Machine-learning estimates, not calculations

ML-predicted r2SCAN+rVV10 run on CuAu(110) [P4/mmm] with a magnesium(101̄0) [P6₃/mmc] overlayer finished: work of separation = 2.6 J/m2
ML-predicted r2SCAN+rVV10 run on indium(101)/tungsten monoboride (110) interface (remark: this method has passed no lab check, and failed one on pairs that react) finished: work of separation = 1.9 J/m2
ML-predicted r2SCAN+rVV10 run on silver(001)/yttrium disilicate (111) interface (remark: this method failed a lab check: a work of adhesion's change between two substrates) finished: work of separation = 0.7 J/m2
ML-predicted r2SCAN+rVV10 run on niobium diantimonide (101̄) [C2/m] with a pentamolybdenum trisilicide (100) [I4/mcm] overlayer finished: work of separation = 2.5 J/m2
ML-predicted r2SCAN+rVV10 run on calcium magnesium nitride (101̄1) [P3̄m1] with a dimolybdenum carbide (010) [Pbcn] overlayer (remark: this method failed a lab check: work of separation) finished: work of separation = 2.4 J/m2
ML-predicted r2SCAN+rVV10 run on cobalt aluminide (110)/B-terminated ditungsten boride (001) interface (remark: this method has passed no lab check, and failed one on pairs that react) finished: work of separation = 4.3 J/m2
ML-predicted r2SCAN+rVV10 run on Cu(111) on YSi(111) (CrB structure) (remark: this method has passed no lab check, and failed one on pairs that react) finished: work of separation = 2.4 J/m2
ML-predicted r2SCAN+rVV10 run on La₄Ti₃O₁₂(0001) [R3̄] with a lead titanate (100) [Pm3̄m] overlayer finished: work of separation = 1.4 J/m2
ML-predicted r2SCAN+rVV10 run on P63/mmc Ho(0001) on I4/mcm Hf2Ge(112) finished: work of separation = 3.1 J/m2
ML-predicted r2SCAN+rVV10 run on Sr₃GeO(100) [Pnma] with a scandium aluminate (100) [Pnma] overlayer finished: work of separation = 1.2 J/m2
ML-predicted r2SCAN+rVV10 run on barium orthovanadate (0001) [R3̄m] with an indium fluoride (011̄2) [R3̄c] overlayer finished: work of separation = 0.4 J/m2
ML-predicted r2SCAN+rVV10 run on CuZn(110)/ditungsten carbide (101) interface (remark: this method has passed no lab check, and failed one on pairs that react) finished: work of separation = 3 J/m2
ML-predicted r2SCAN+rVV10 run on rhenium(0001)/B-terminated ditungsten boride (001) interface (remark: this method has passed no lab check, and failed one on pairs that react) finished: work of separation = 5.4 J/m2
ML-predicted r2SCAN+rVV10 run on Fm-3m Rh(100) on Pm-3m KZnF3(100) (remark: this method failed a lab check: work of separation) finished: work of separation = 1.1 J/m2
ML-predicted r2SCAN+rVV10 run on calcium bromide (100) [Pnnm] with a titanium monoboride (210) [Pnma] overlayer (remark: this method failed a lab check: work of separation) finished: work of separation = 0.7 J/m2
ML-predicted r2SCAN+rVV10 run on cadmium(0001) [P6₃/mmc] with a HfMo₂(110) [Fd3̄m] overlayer finished: work of separation = 2.7 J/m2
ML-predicted r2SCAN+rVV10 run on LaPb₃(110) [Pm3̄m] with an YPd₃(100) [Pm3̄m] overlayer finished: work of separation = 2.5 J/m2
ML-predicted r2SCAN+rVV10 run on molybdenum mononitride (112̄0) [P6₃mc] with a cobalt(111) [Fm3̄m] overlayer finished: work of separation = 3.6 J/m2
ML-predicted r2SCAN+rVV10 run on trititanium aluminide (0001) [P6₃/mmc] with a bismuth(011̄2) [R3̄m] overlayer finished: work of separation = 2.4 J/m2
ML-predicted r2SCAN+rVV10 run on tin(100)/N-terminated ditantalum nitride (1̄21̄1) interface (remark: this method has passed no lab check, and failed one on pairs that react) finished: work of separation = 1.8 J/m2
ML-predicted r2SCAN+rVV10 run on P6/mmm AlB2(10-11) on I-42d SiO2(101) (remark: this method failed a lab check: work of separation) finished: work of separation = 2 J/m2
ML-predicted r2SCAN+rVV10 run on hafnium diboride (101̄1) [P6/mmm] with a Ti₃Se₄(101̄0) [P6₃/m] overlayer finished: work of separation = 1.8 J/m2
ML-predicted r2SCAN+rVV10 run on gallium selenide (0001) [P6̄m2] with an yttrium disilicide (103) [I4₁/amd] overlayer (remark: this method failed a lab check: work of separation) finished: work of separation = 0.4 J/m2
ML-predicted r2SCAN+rVV10 run on indium(101) [I4/mmm] with a lanthanum bismuthide (100) [Fm3̄m] overlayer finished: work of separation = 0.9 J/m2